ML-r2SCAN+rVV10 gives hexagonal Sr4OBr6 [P6_3mc] a Young's modulus of 41.8 GPa. ML-HSE06 gives cubic Li2S [Fm-3m] a birefringence of 0.000. ML-r2SCAN+U shifted to the HSE06 gap gives monoclinic AcCo4O8 [C2/m] an onset of direct absorption at 10 per μm of 3.14 eV. ML-r2SCAN+rVV10 with HSE06 band edges gives the orthorhombic MoO3(100)/hexagonal MoSe2(0001) heterojunction a conduction offset (film less substrate) of -0.90 eV. ML-r2SCAN gives monoclinic Ho2ZnGaRu [C2] a daylight through a 10 nm film of 25.3 %. ML-r2SCAN gives tetragonal BaIr4Sn6 [I-42m] a density of 11.0 g/cm³. ML-r2SCAN predicts that Ta21TlGe7AuO44 [P63/mcm] has an elastic constant (C13) of 61 GPa. ML-r2SCAN predicts that tetragonal Ni6SnS2 [I4mm] has a spin polarisation of current of 12 %. ML-r2SCAN+rVV10 shifted to the HSE06 gap predicts that Na2Sr2YPuPaBr14 [P-1] has a birefringence at 589 nm of 0.052. ML-r2SCAN gives tetragonal TaOsZn [P-42_1m] an interband ε2 (3 eV) of 23.4. ML-r2SCAN+rVV10 predicts that a-Zr21Ge15S22Se42 (remark: a learned potential made the glass) has a mean coordination of 3.6. ML-r2SCAN+rVV10 gives a neutral tellurium vacancy defect (Vac_{Te}) in orthorhombic Y3IrTe2 [Immm] a change of the net moment by a vacancy of 0.001 μB.